# Output of a DFT surrogate for possibly hypothetical materials (not first-principles results)

| crystal | functional | remark | result |
|---|---|---|---|
| Fd-3m ZnGa2O4(100) on R-3m Bi2Se3(0001) | ML-r2SCAN+rVV10 with HSE06 band edges | - | valence band offset (ZnGa2O4 relative to Bi2Se3) -2.88 eV |
| Li3TaO4(001)/Cu2CdGeTe4(001) stack | ML-r2SCAN+rVV10 with HSE06 band edges | - | valence band offset (Li3TaO4 relative to Cu2CdGeTe4) -3.33 eV |
| SrGd2O4(001)/CaGe2O5(10-1) stack | ML-r2SCAN+rVV10 with HSE06 band edges | 4f levels left out | valence band offset (SrGd2O4 relative to CaGe2O5) 0.78 eV |
| Er2O2Se(01-11)/WSe2(0001) stack | ML-r2SCAN+rVV10 with HSE06 band edges | 4f levels left out | valence band offset (Er2O2Se relative to WSe2) -0.02 eV |
| Ar(100)/Si(111) stack, coincidence cell 3 | ML-r2SCAN+rVV10 with HSE06 band edges | - | valence band offset (Ar relative to Si) -5.74 eV |
| InSb(111)A/BaHfN2(001) stack | ML-r2SCAN+rVV10 with HSE06 band edges | - | valence band offset (InSb relative to BaHfN2) 0.87 eV |
| Fm-3m KF(100) on Cmcm CaPtO3(110) | ML-r2SCAN+rVV10 with HSE06 band edges | - | valence band offset (KF relative to CaPtO3) -3.41 eV |
| cubic SrZrO3(100)/CsPbF3(100) stack | ML-r2SCAN+rVV10 with HSE06 band edges | - | valence band offset (SrZrO3 relative to CsPbF3) -1.32 eV |
| F-43m ZnS(110) on P-3m1 CaZn2As2(10-11) | ML-r2SCAN+rVV10 with HSE06 band edges | - | valence band offset (ZnS relative to CaZn2As2) -1.97 eV |
| BaWO4(101)/CaF2(110) stack | ML-r2SCAN+rVV10 with HSE06 band edges | - | valence band offset (BaWO4 relative to CaF2) 1.85 eV |
| P-43m Cu3TaS4(110) on Cmcm BaPdS2(110) | ML-r2SCAN+rVV10 with HSE06 band edges | - | valence band offset (Cu3TaS4 relative to BaPdS2) -0.30 eV |
| ZnAs(010)/InP(110) stack | ML-r2SCAN+rVV10 with HSE06 band edges | - | valence band offset (ZnAs relative to InP) 0.65 eV |